Surrogate-model predictions

According to ML-predicted r2SCAN+rVV10, Ta$_{2}$GaC(0001) on a Hf$_{2}$Ge(112) substrate has an interfacial work of separation of 4.4 J m-2.

According to ML-predicted r2SCAN+rVV10, TmIn$_{3}$(110) on a TbTe(100) substrate has an interfacial work of separation of 1.1 J m-2.

At the ML-predicted r2SCAN+rVV10 level, Pnma Pt2Ge3(100) on C2/m Ni3Sn4(001) shows an interfacial work of separation of 2.7 J m-2.

At the ML-predicted r2SCAN+rVV10 level, KI(100) on a GeSe(001) substrate shows an interfacial work of separation of 0.2 J m-2.

According to ML-predicted r2SCAN+rVV10, Nb$_{2}$B$_{3}$(010) on a Hf$_{3}$Si$_{2}$(100) substrate has an interfacial work of separation of 4.1 J m-2.

At the ML-predicted r2SCAN+rVV10 level, SnO$_{2}$(101) (rutile structure) covered by Sc(0001) (remark: this method failed a lab check: a work of adhesion's change between two substrates) shows an interfacial work of separation of 6.8 J m-2.

At the ML-predicted r2SCAN+rVV10 level, Ti$_{5}$Te$_{4}$(110) on a TiGa$_{3}$(112) substrate shows an interfacial work of separation of 1.3 J m-2.

At the ML-predicted r2SCAN+rVV10 level, Sn(110) on a BaTe$_{3}$(101) substrate (remark: this method failed a lab check: work of separation) shows an interfacial work of separation of 0.6 J m-2.

At the ML-predicted r2SCAN+rVV10 level, Pm(0001) on an YSi(010) substrate shows an interfacial work of separation of 1.7 J m-2.

At the ML-predicted r2SCAN+rVV10 level, MgGeO$_{3}$(11-1) on a CsN$_{3}$(100) substrate shows an interfacial work of separation of 0.8 J m-2.

According to ML-predicted r2SCAN+rVV10, Fm-3m Au(111) on F-43m CuBr(111)A (remark: this method failed a lab check: work of separation) has an interfacial work of separation of 1.1 J m-2.

At the ML-predicted r2SCAN+rVV10 level, NiSb(0001) on a NbAs(103) substrate shows an interfacial work of separation of 2.8 J m-2.

At the ML-predicted r2SCAN+rVV10 level, Fm-3m BaSe(100) on I41/a CaZnF4(001) shows an interfacial work of separation of 0.6 J m-2.

At the ML-predicted r2SCAN+rVV10 level, Hf$_{2}$S(0001) on an YIr$_{2}$(100) substrate shows an interfacial work of separation of 4.5 J m-2.

According to ML-predicted r2SCAN+rVV10, TiW(110) [bcc (110)] on a Ta$_{5}$N$_{6}$(0001) substrate has an interfacial work of separation of 2.7 J m-2.

At the ML-predicted r2SCAN+rVV10 level, ZrGe(001) on a NaYS$_{2}$(0001) substrate (remark: this method failed a lab check: work of separation) shows an interfacial work of separation of 1 J m-2.